Task: estimate the ML-r²SCAN+rVV10 with HSE06 band edges result for cubic InAs(110) grown on orthorhombic Ba2ZnAs2(010).
Answer: valence band offset ΔEv (positive if lower in the substrate) -0.3 eV

Task: estimate the ML-r²SCAN+rVV10 with HSE06 band edges result for rhombohedral Fe2O3(01-12) grown on rhombohedral TlBiTe2(0001).
Answer: valence band offset ΔEv (positive if lower in the substrate) -2.1 eV

Task: estimate the ML-r²SCAN+rVV10 with HSE06 band edges result for R-3c LaAlO3(01-12) on P-4m2 Si3Ge(110) [diamond structure (100)].
Answer: valence band offset ΔEv (positive if lower in the substrate) -3.2 eV

Task: estimate the ML-r²SCAN+rVV10 with HSE06 band edges result for antifluorite Mg2Si(111) grown on cubic AlAs(110).
Answer: valence band offset ΔEv (positive if lower in the substrate) 0.8 eV

Task: estimate the ML-r²SCAN+rVV10 with HSE06 band edges result for cubic RbCl(100) grown on monoclinic Ga2O3(100).
Answer: valence band offset ΔEv (positive if lower in the substrate) 0.1 eV

Task: estimate the ML-r²SCAN+rVV10 with HSE06 band edges result for tetragonal Ba3SiO5(110) grown on cubic SnF3(100).
Answer: valence band offset ΔEv (positive if lower in the substrate) 0.9 eV

Q: What does ML-r²SCAN+rVV10 with HSE06 band edges give for half-Heusler TmNiSb(110) grown on β-TeO3(01-12) (remark: 4f levels left out)?
A: The valence band offset ΔEv (positive if lower in the substrate) is 3.1 eV.

Task: estimate the ML-r²SCAN+rVV10 with HSE06 band edges result for cubic PtP2(100) grown on orthorhombic PtF4(010), lattice match 2.
Answer: valence band offset ΔEv (positive if lower in the substrate) 1.3 eV

Task: estimate the ML-r²SCAN+rVV10 with HSE06 band edges result for cubic Na2S(111) grown on rhombohedral CdCN2(01-12), lattice match 2.
Answer: valence band offset ΔEv (positive if lower in the substrate) -0.1 eV

Task: estimate the ML-r²SCAN+rVV10 with HSE06 band edges result for P21 HfZrO4(001) [ferroelectric hafnia (100)] on F-43m InP(110).
Answer: valence band offset ΔEv (positive if lower in the substrate) -3.0 eV

Task: estimate the ML-r²SCAN+rVV10 with HSE06 band edges result for rhombohedral Ba2BiSbO6(0001) grown on tetragonal MgF2(100).
Answer: valence band offset ΔEv (positive if lower in the substrate) 6.7 eV

Q: What does ML-r²SCAN+rVV10 with HSE06 band edges give for P63/mmc LiNbO2(0001) on P-3m1 MgI2(0001)?
A: The valence band offset ΔEv (positive if lower in the substrate) is 4.2 eV.

Q: What does ML-r²SCAN+rVV10 with HSE06 band edges give for rhombohedral KNdS2(10-14) grown on α-BaCu2S2(100) (remark: 4f levels left out)?
A: The valence band offset ΔEv (positive if lower in the substrate) is -1.3 eV.

Q: What does ML-r²SCAN+rVV10 with HSE06 band edges give for TiO2(110) (P4_2/mnm) grown on rhombohedral RbIO3(11-20)?
A: The valence band offset ΔEv (positive if lower in the substrate) is -0.2 eV.

Q: What does ML-r²SCAN+rVV10 with HSE06 band edges give for C2/m As2Te3(100) on P4/nmm LaOCl(001)?
A: The valence band offset ΔEv (positive if lower in the substrate) is 3.0 eV.

Q: What does ML-r²SCAN+rVV10 with HSE06 band edges give for cubic BaSe(100) grown on PuBr3-type DyCl3(010) (remark: 4f levels left out)?
A: The valence band offset ΔEv (positive if lower in the substrate) is 3.7 eV.

Q: What does ML-r²SCAN+rVV10 with HSE06 band edges give for cubic NaBr(110) grown on cubic Si(100)?
A: The valence band offset ΔEv (positive if lower in the substrate) is -3.3 eV.

Q: What does ML-r²SCAN+rVV10 with HSE06 band edges give for β-BeO2H2(101) grown on cubic GaAs(110), lattice match 2?
A: The valence band offset ΔEv (positive if lower in the substrate) is -4.2 eV.

Task: estimate the ML-r²SCAN+rVV10 with HSE06 band edges result for rhombohedral LiCoO2(10-14) grown on hexagonal MoSe2(0001), lattice match 2.
Answer: valence band offset ΔEv (positive if lower in the substrate) -1.1 eV

Q: What does ML-r²SCAN+rVV10 with HSE06 band edges give for hexagonal AgCoO2(0001) grown on rhombohedral Ga2O3(01-12), lattice match 2?
A: The valence band offset ΔEv (positive if lower in the substrate) is 2.8 eV.

Q: What does ML-r²SCAN+rVV10 with HSE06 band edges give for Pm-3m KZnF3(100) on I-42m Cu2CdGeTe4(110)?
A: The valence band offset ΔEv (positive if lower in the substrate) is -3.3 eV.

Q: What does ML-r²SCAN+rVV10 with HSE06 band edges give for antifluorite Na2Te(110) grown on antifluorite Mg2Si(110), lattice match 2?
A: The valence band offset ΔEv (positive if lower in the substrate) is -2.0 eV.

Q: What does ML-r²SCAN+rVV10 with HSE06 band edges give for antiperovskite K3AuO(100) grown on orthorhombic Ag2BaSnSe4(001)?
A: The valence band offset ΔEv (positive if lower in the substrate) is -0.3 eV.

Task: estimate the ML-r²SCAN+rVV10 with HSE06 band edges result for hexagonal WSe2(0001) grown on cubic Ge(111).
Answer: valence band offset ΔEv (positive if lower in the substrate) -0.6 eV

Q: What does ML-r²SCAN+rVV10 with HSE06 band edges give for orthorhombic P(010) grown on hexagonal GaN(10-10)?
A: The valence band offset ΔEv (positive if lower in the substrate) is 2.2 eV.

Task: estimate the ML-r²SCAN+rVV10 with HSE06 band edges result for tetragonal ZnSiAs2(110) grown on tetragonal CuGaS2(110).
Answer: valence band offset ΔEv (positive if lower in the substrate) 0.6 eV

Q: What does ML-r²SCAN+rVV10 with HSE06 band edges give for tetragonal LaCuOSe(102) grown on spinel ZnCr2O4(110), lattice match 2?
A: The valence band offset ΔEv (positive if lower in the substrate) is 1.7 eV.

Task: estimate the ML-r²SCAN+rVV10 with HSE06 band edges result for Cmcm Al2TiO5(010) on I-42d CuInS2(110).
Answer: valence band offset ΔEv (positive if lower in the substrate) -3.0 eV

Task: estimate the ML-r²SCAN+rVV10 with HSE06 band edges result for cubic BaS(100) grown on tetragonal AlInP2(112) [zincblende (110)], lattice match 2.
Answer: valence band offset ΔEv (positive if lower in the substrate) -0.8 eV

Task: estimate the ML-r²SCAN+rVV10 with HSE06 band edges result for β-TeO3(01-12) grown on cubic InP(111)B.
Answer: valence band offset ΔEv (positive if lower in the substrate) -2.4 eV

Q: What does ML-r²SCAN+rVV10 with HSE06 band edges give for rhombohedral RbSmSe2(10-11) grown on cubic BaSnO3(100) (remark: 4f levels left out)?
A: The valence band offset ΔEv (positive if lower in the substrate) is 1.8 eV.

Task: estimate the ML-r²SCAN+rVV10 with HSE06 band edges result for Fm-3m SnTe(100) on P21/c GeS2(001).
Answer: valence band offset ΔEv (positive if lower in the substrate) 3.1 eV